# Properties predicted by machine learning

* Ga4GeSb2Te (space group I-42m), (101) face: ML-PBEsol surface energy 0.7 J/m2
* Ag2Mg5Ge (space group I4/mcm): ML-r2SCAN plasma frequency 4.7 eV
* SnGaCoCa (space group Amm2): ML-r2SCAN bulk modulus 60 GPa
* Al3Ni2Li2 (space group I4/mmm), (107) face: ML-RPBE adsorption energy of COOH by RPBE -1.4 eV
* V3MgHf3Se4S10 (space group R3m): ML-r2SCAN+rVV10 (remark: without LO-TO splitting) top optical phonon 402 cm-1
* InKSe2 (space group I-42d), Sn-for-In substitution: ML-r2SCAN with HSE06 band edges (remark: further charges may be stable) transition level above valence band (+1/0) 1.7 eV
* Au2Sn2Ag3Zn (space group P21/m): ML-r2SCAN plasma frequency 6.0 eV
* AgTaO3/BaZrO3 interface (substrate: KTaO3(001)): an ML model of a dielectric-dependent hybrid+SOC (remark: this method failed a lab check) electron barrier from the first layer into the second 1.2 eV
* HgRh2Y (space group Pnma): ML-r2SCAN shear modulus 42 GPa
* Zr3Rb4O14 (space group R3m): ML-r2SCAN+rVV10 mean electron mass 2.6 m_e
* P63/mmc Ti(10-11) on I4/mmm Ba2ZrO4(110): ML-r2SCAN+rVV10 with HSE06 band edges (remark: this method failed a lab check) electron barrier 0.3 eV
* TaN(110) (rock salt structure)/Ce(001) interface: ML-r2SCAN+rVV10 (remark: this method failed a lab check) work of separation 3.7 J/m²
* Bi3GaTe6 (space group P21/c), F on Te's site: ML-r2SCAN with HSE06 band edges (remark: further charges may be stable) transition level above valence band (0/-1) 0.7 eV
* ThN(110)/MgTiO3(0001) interface: ML-r2SCAN+rVV10 (remark: this method failed a lab check) work of separation 2.1 J/m²
* NiMgO3 (space group Pnma), V_O migration, path: the easiest: ML-r2SCAN+U on a learned potential's paths migration barrier 1.3 eV
* CrCd6Pb3Br21 (space group R-3m): ML-r2SCAN+rVV10 hole mass 2.9 m_e
* WZr3N6 (space group Cmc21): ML-r2SCAN mean lattice thermal conductivity with one isotope of each element at 300 K by the Boltzmann equation in r2SCAN 7 W/(m K)
* Cu3La5 (space group P4/mmm): ML-r2SCAN energy of formation -0.1 eV/atom
* RhPt2Fe (space group P4/mmm), neutral Fe vacancy, Fe-rich: ML-r2SCAN defect formation energy 1.8 eV
* amorphous Ge86Al14 oxynitride with 29% N: ML-HSE06 (remark: a learned potential made the glass) estimated gap with tail states 3.6 eV
* AgNiDy2C (space group P4/mmm): ML-r2SCAN (remark: 4f levels left out) estimated band gap 0.0 eV
* amorphous Na47Si37Ta16 oxide: ML-r2SCAN+rVV10 (remark: a learned potential made the glass) Young's modulus 53 GPa
* β-Ga2O3/β-AlGaO3 interface (substrate: β-Al0.5Ga1.5O3(001)): an ML model of a dielectric-dependent hybrid+SOC (remark: this method failed a lab check) hole barrier from the first layer into the second 0.1 eV
* Mg2Cu (space group I4/mmm), (211) face: ML-r2SCAN work function 3.7 eV